Estimates, from a fitted model

For each compound: ML-estimated Debye temperature Θ_D [K]; ML-estimated thermal conductivity [W m⁻¹ K⁻¹]; ML-estimated formation enthalpy [eV/atom]
PtSb<sub>1.5</sub>Sn<sub>0.5</sub> [Pnnm, orthorhombic], 250 3.1 -0.48
PrSbAsO, 250 4.5 -1.82
GeZn2H3PO8, 430 1.8 -1.82
Hf<sub>2</sub>O, 370 23 -1.94
ZrFeP, 470 9 -1.11
TbFeGe3 [P63/mmc], 310 9 -0.50
ErGeBi<sub>2</sub>, 160 13 -0.49
LaCu<sub>2</sub>Si, 280 13 -0.47
La4Sb6Rh7, 260 9 -0.96
MnRhS<sub>3</sub>, 340 3.4 -0.71
Tb<sub>3</sub>Cu<sub>4</sub>Ni<sub>4</sub>, 280 29 -0.30
CdNb<sub>2</sub>P<sub>6</sub>O<sub>21</sub>, 410 2.6 -2.47
ZrInPt<sub>2</sub>, 200 11 -0.88
V<sub>3</sub>CrS<sub>6</sub>, 410 2.4 -1.10
TmFeAsS, 280 2.8 -1.25
Ga<sub>0.798</sub>Mn<sub>1.862</sub>Rh<sub>5</sub>B<sub>2</sub>, 370 14 -0.51
Tm<sub>2</sub>Ni<sub>1.28</sub>Co<sub>0.5</sub>In, 250 14 -0.52
CdCo<sub>2</sub>Se<sub>2</sub>O [Pmmn, orthorhombic], 230 2.0 -0.64
Ba<sub>0.2</sub>Rb<sub>0.8</sub>SbO<sub>3</sub>, 410 2.2 -1.99
Mn<sub>5</sub>Si<sub>2</sub>Zr, 490 8 -0.46
Al<sub>4</sub>S<sub>3</sub>, 440 3.3 -0.89
Rh<sub>1.08</sub>Sn<sub>0.4</sub>Si<sub>0.6</sub>, 360 13 -0.69
CaIr<sub>6</sub> [R-3m, rhombohedral], 340 43 -0.16
LaFePS, 340 3.1 -1.49
Ni3Pb, 280 23 -0.01
Ca<sub>0.98</sub>Fe<sub>4</sub>Sb<sub>11.58</sub>As<sub>0.5</sub>, 300 1.7 -0.19
Ni<sub>3</sub>Ir [Pm-3m, cubic], 400 68 0.01
Ba<sub>0.42</sub>Ni<sub>4</sub>Sb<sub>5.8</sub>Sn<sub>6.2</sub>, 270 22 -0.27
CsRu<sub>2</sub>Al<sub>2</sub> [I4/mmm, tetragonal], 210 12 -0.22
LaPt<sub>0.51</sub>Si<sub>1.49</sub>, 350 12 -1.02
Sr<sub>3</sub>S<sub>4</sub>Tl<sub>2</sub>, 210 1.4 -1.70
Al<sub>0.9</sub>Ag<sub>0.0015</sub>Mg<sub>0.0285</sub>Zn<sub>0.07</sub> [Fm-3m, cubic], 430 64 -0.06